Estimated by a model fitted to DFT

surrogate HSE06 predicts that the nearest-neighbour pair of one Ba atom in place of a host Ti atom and the N-on-O substitution in anatase TiO2 has a binding energy associated with Ba_Ti(-2) + N_O(+2) → Ba_Ti–N_O(0) of 0.89 eV. ML-estimated HSE06 gives Zn at a site normally held by Al adjacent to an extra Cr atom between lattice sites in w-AlN a fixed-charge binding energy for Zn_Al(-1) + Cr_i(+2) → Zn_Al–Cr_i(+1) of 1.7 eV. ML-estimated HSE06 gives substitutional Cd on the Zn site with Te at a site normally held by O as its nearest neighbour in InGaZnO4 in P2/m (an ordered alloy) a binding energy when E_F lies at the valence band's top of -0.03 eV. ML-estimated HSE06 predicts that the 1NN complex of W on the Zr sublattice with B occupying one Zr site in monoclinic ZrO2 has a binding energy (positive if they attract) (B_Zr(-1) + W_Zr(0) → B_Zr–W_Zr(-1)) of 0.27 eV. ML-predicted HSE06 gives Al substituting for Ga immediately neighbouring a single F atom replacing As in zinc-blende GaAs in F-43m a binding energy (positive if they attract) (Al_Ga(0) + F_As(+2) → Al_Ga–F_As(+2)) of 0.35 eV. ML-predicted HSE06 gives S at a site normally held by O as a nearest neighbour of a single F atom replacing O in hexagonal La2O3 in P-3m1 a complex binding energy with E_F at the conduction band's bottom of 0.37 eV. estimated HSE06 predicts that N on a lattice site adjacent to vanadium on a lattice site in Ge has a pair binding energy ((N_Ge–vanadium_Ge)⁻ formed from N_Ge⁰ + vanadium_Ge⁻, isolated defects minus complex) of 1.22 eV. estimated HSE06 gives a Mn_i interstitial paired with a Na atom at an interstitial site in zinc-blende GaP in F-43m a binding energy (positive if they attract) (Fermi level at the valence band's top) of -0.57 eV. ML-estimated HSE06 gives the 1NN complex of the Si-on-O substitution with Ge occupying one Be site in wurtzite BeO a binding energy of the +1 complex of 4 eV. surrogate HSE06 predicts that a single Sc atom replacing Ga and substitutional K on the Ga site on neighbouring sites in wurtzite GaN has an equilibrium binding energy at the valence band's top of 0.09 eV. ML-predicted HSE06 predicts that a complex of Ta replacing a Cd atom and a H_i interstitial in zinc-blende CdTe has a complex binding energy for total charge 0 of 0.66 eV. estimated HSE06 predicts that substitutional Ca on the Mo site next to Zr occupying one Mo site in molybdenite (MoS2) in P63/mmc has a binding energy (positive if they attract) (Ca_Mo(0) + Zr_Mo(-2) + h⁺ → Ca_Mo–Zr_Mo(-1)) of 0.93 eV.